A fitted model's guesses for known or invented materials (not first-principles results):

Within ML-r2SCAN, VCuIr₅ in P4/mmm is found to have an energy of formation of -0.2 eV/atom.
Within ML-r2SCAN, PtSeS in P3m1 is found to have an energy of formation of -0.4 eV/atom.